Estimates for ideal, clean interfaces

Compound; Theory; Remark; Work of separation [J/m²]
cubic BaMoO3 (100) on a cubic NaF (100) substrate; ML-r²SCAN+rVV10; this method failed a lab check: work of separation; 0.84
cubic Nb3Al2C (100) on a pyrochlore Gd2Ti2O7 (100) substrate; ML-r²SCAN+rVV10; this method failed a lab check: work of separation; 2.15
α-W (110) on an orthorhombic PdSi (111) substrate; ML-r²SCAN+rVV10; -; 4.66
rhombohedral RbLuS2 (10-14) on a rhombohedral Sr2NI (10-14) substrate; ML-r²SCAN+rVV10; -; 1.05
interface between Y (0001) and rock salt-structured ZrN (110); ML-r²SCAN+rVV10; this method has passed no lab check, and failed one on pairs that react; 3.47
hexagonal Be (10-10) on an α-Ta (110) substrate; ML-r²SCAN+rVV10; -; 4.73
Pm-3m SrTiO3(110) on Fm-3m Rb2Se(111); ML-r²SCAN+rVV10; -; 0.29
Pmn21 AgCd2GaS4(010) on C2/c PrNbO4(22-1); ML-r²SCAN+rVV10; -; 0.92
cubic Laves phase PrPt2 (100) on a cubic NbO (100) substrate; ML-r²SCAN+rVV10; -; 3.37
cubic GeTe (100) on a cubic TlBr (100) substrate; ML-r²SCAN+rVV10; -; 0.23
tetragonal TiAl (101) on a cubic LaPb3 (110) substrate; ML-r²SCAN+rVV10; -; 1.84
B20 PdGa (110) on a rock-salt SrPo (100) substrate; ML-r²SCAN+rVV10; this method failed a lab check: work of separation; 1.13
interface between Au (001) and B-terminated aluminium diboride-structured YB2 (0001); ML-r²SCAN+rVV10; this method has passed no lab check, and failed one on pairs that react; 3.32
α-Al (110) on a rhombohedral RbHoO2 (10-14) substrate; ML-r²SCAN+rVV10; this method failed a lab check: work of separation; 0.85
orthorhombic Ta3S2 (010) on an orthorhombic CaNb2O4 (010) substrate; ML-r²SCAN+rVV10; this method failed a lab check: work of separation; 1.05
cubic AuZn (111) on an orthorhombic Ag3AsS4 (010) substrate; ML-r²SCAN+rVV10; this method failed a lab check: work of separation; 1.08